TiV$_{3}$(PO$_{4}$)$_{6}$ (R3, No. 146)
functional: ML-r²SCAN+U
ΔE$_{f}$: -2.49 eV atom⁻¹